Surrogate-model predictions

With ML-estimated HSE06, we obtain for a Cd atom occupying an In site paired with Ga substituting for P in zinc-blende InP (remark: shallow levels aren't counted) a transition level above valence band (+1/0) of 0.43 eV. Calculations on the first-neighbour pair formed by substitutional B on the C site and the Pd-on-C substitution in 4H-SiC with ML-predicted HSE06 (remark: shallow levels aren't counted) yield a +1/0 charge-state transition energy above the VBM of 1.1 eV. Calculations on the Zn_Ge-Zn_Ge pair in diamond-cubic Ge (Fd-3m) with surrogate HSE06 (remark: shallow levels aren't counted) yield a position of the -1/-2 level above the VBM of 0.15 eV. With ML-estimated HSE06, we obtain for a nearest-neighbor pair of interstitial Cu and a V_O vacancy in α-Al2O3 (remark: shallow levels aren't counted) a +2/+1 level relative to the VBM of 3.01 eV. With estimated HSE06, we obtain for Fe on Si's site next to interstitial O in quartz (SiO2) (P3221) (remark: shallow levels aren't counted) a transition level above valence band (-1/-2) of 5.11 eV. Calculations on Ca substituting for Sn paired with the P_O substitutional defect at nearest-neighbour distance in rutile SnO2 (P42/mnm) with estimated HSE06 (remark: shallow levels aren't counted) yield a +4/+3 charge-state transition energy above the VBM of 1.2 eV. With ML-estimated HSE06, we obtain for nitrogen in place of one oxygen atom paired with sodium in place of one hafnium atom in monoclinic HfO2 (P21/c) (remark: shallow levels aren't counted) a (0/-1) level measured from the valence band maximum of 2.28 eV. With surrogate HSE06, we obtain for Ge on B's site next to Zn on B's site in h-BN (P63/mmc) (remark: shallow levels aren't counted) a 0/-2 charge-state transition energy above the VBM of 4.19 eV. With ML-estimated HSE06, we obtain for a complex of a S atom occupying an O site and substitutional Ti on the In sublattice in bixbyite In2O3 (remark: shallow levels aren't counted) a ε(+5/+3) referenced to the valence band edge of 0.67 eV. Calculations on the Cu-on-La substitution adjacent to substitutional Zr on the La site in rhombohedral LaAlO3 (R-3c) with ML-predicted HSE06 (remark: shallow levels aren't counted) yield a +2/+1 thermodynamic level (from VBM) of 0.12 eV. With ML-predicted HSE06, we obtain for the first-neighbour pair formed by the Co_i defect and the Cu_i defect in argutite (GeO2) (remark: shallow levels aren't counted) a +2/+1 ionization level above the VBM of 3.24 eV. Calculations on the Mn interstitial directly beside P occupying one C site in C (Fd-3m) with estimated HSE06 (remark: shallow levels aren't counted) yield a +2/+1 level relative to the VBM of 2.47 eV. Calculations on an extra Cu atom between lattice sites immediately neighbouring a vacancy left by a missing O atom in wurtzite ZnO (P63mc) with estimated HSE06 (remark: shallow levels aren't counted) yield a transition level above valence band (+3/+1) of 0.97 eV. With ML-estimated HSE06, we obtain for the first-neighbour pair formed by As substituting for O and Ga at a site normally held by Zn in InGaZnO4 (P2/m) (an ordered alloy) (remark: shallow levels aren't counted) a +1/0 charge-state transition energy above the VBM of 1.6 eV. Calculations on a single Li atom replacing Ga next to substitutional Na on the Ga site in wurtzite GaN with ML-estimated HSE06 (remark: shallow levels aren't counted) yield a ε(-3/-4) referenced to the valence band edge of 2.76 eV.